Estimated by a model fitted to DFT

At the surrogate HSE06 level, a complex of a nitrogen-on-oxygen substitution and a boron-on-aluminum substitution in theta-aluminum(III) oxide (C2/m) shows a binding energy E_b (positive = bound) for neutral defects of 0.38 eV.
At the ML-HSE06 level, a complex of a tungsten-on-hafnium substitution and a tantalum-on-hafnium substitution in monoclinic hafnium zirconate (Pc) (chemically ordered alloy) (remark: shallow levels aren't counted) shows an ε(−3/−4) − E_v of 5.36 eV.
At the estimated HSE06 level, a complex of a niobium-on-hafnium substitution and an iron-on-hafnium substitution in m-hafnium(IV) oxide (remark: shallow levels aren't counted) shows an ε(+1/0) − E_v of 0.9 eV.
At the ML-predicted HSE06 level, In migration by the vacancy mechanism in SiC (F-43m) (3C, on Si's site, paired with a vacancy of Si, charge 0) shows a migration barrier of 6.49 eV.